# Output of a DFT surrogate for possibly hypothetical materials

## tetragonal Zn₂TeSe (P4̄m2, #115), (112)-oriented surface
ML-r²SCAN results
ionisation energy: 5.64 eV